Machine-learning estimates, not calculations

ML-predicted r2SCAN+rVV10 gives SrS2(112) covered by TaO2(110) (remark: this method failed a lab check: work of separation) a work of separation of 1.56 J/m². ML-predicted r2SCAN+rVV10 predicts that tetragonal PbTiO3(100) covered by NdS(100) (remark: this method failed a lab check: work of separation) has a work of separation of 2.45 J/m². ML-predicted r2SCAN+rVV10 predicts that CoPt(100) covered by PdSi(011) has a work of separation of 3.5 J/m². ML-predicted r2SCAN+rVV10 predicts that Fd-3m YPt2(111) on P63/mmc MoS2(0001) (remark: this method failed a lab check: work of separation) has a work of separation of 1.5 J/m². ML-predicted r2SCAN+rVV10 predicts that the interface between Sb(0001) and Al-terminated 211 MAX-type Nb2AlC(0001) (remark: this method has passed no lab check, and failed one on pairs that react) has a work of separation of 1.12 J/m². ML-predicted r2SCAN+rVV10 predicts that the interface between Co(0001) and fluorite-type BaF2(111) (remark: this method failed a lab check: a work of adhesion's change between two substrates) has a work of separation of 0.51 J/m². ML-predicted r2SCAN+rVV10 predicts that PrPt2(110) covered by SrNbO3(100) has a work of separation of 2.75 J/m². ML-predicted r2SCAN+rVV10 gives CaMg2N2(0001) covered by Sb2Te2Se(0001) a work of separation of 0.45 J/m². ML-predicted r2SCAN+rVV10 gives monoclinic ZrO2(110) covered by Pd2B(010) (remark: this method failed a lab check: work of separation) a work of separation of 1.12 J/m². ML-predicted r2SCAN+rVV10 predicts that Ge2As2Te5(0001) covered by BeSe(111)A has a work of separation of 0.3 J/m². ML-predicted r2SCAN+rVV10 gives P42/mnm RuO2(101) on P63/mmc Be(0001) a work of separation of 4.22 J/m². ML-predicted r2SCAN+rVV10 gives In(101) on Sr2TiO4(001) (K2NiF4 structure) (remark: this method failed a lab check: a work of adhesion's change between two substrates) a work of separation of 0.72 J/m². ML-predicted r2SCAN+rVV10 predicts that cubic HfO2(111) covered by Ag3Sn(100) (remark: this method failed a lab check: work of separation) has a work of separation of 0.59 J/m². ML-predicted r2SCAN+rVV10 predicts that AuSn(10-10) covered by NbB(001) has a work of separation of 2.51 J/m². ML-predicted r2SCAN+rVV10 gives PrMg2(100) covered by HfB2(10-11) a work of separation of 2.73 J/m². ML-predicted r2SCAN+rVV10 gives Pm-3m ThTe(110) on Fm-3m Rb2S(111) (remark: this method failed a lab check: work of separation) a work of separation of 0.42 J/m². ML-predicted r2SCAN+rVV10 predicts that BaAg5(11-21) covered by YIr2(110) has a work of separation of 2.57 J/m². ML-predicted r2SCAN+rVV10 gives Fd-3m TiW(100) [bcc (100)] on P-3m1 Ag2F(10-10) a work of separation of 3.45 J/m². ML-predicted r2SCAN+rVV10 predicts that CuInS2(110) covered by PtGe(001) (remark: this method failed a lab check: work of separation) has a work of separation of 1.53 J/m². ML-predicted r2SCAN+rVV10 predicts that CdCN2(01-12) covered by Sm(0001) (remark: this method failed a lab check: work of separation) has a work of separation of 1.78 J/m². ML-predicted r2SCAN+rVV10 gives InPO4(011) covered by TiAl3(001) (remark: this method failed a lab check: work of separation) a work of separation of 2.12 J/m². ML-predicted r2SCAN+rVV10 predicts that SrCl2(111) covered by Ta2O5(100) has a work of separation of 0.44 J/m². ML-predicted r2SCAN+rVV10 predicts that PrOBr(001) covered by GaAs(100) has a work of separation of 0.44 J/m². ML-predicted r2SCAN+rVV10 gives SrTa2O6(001) covered by PbTe(110) a work of separation of 0.57 J/m².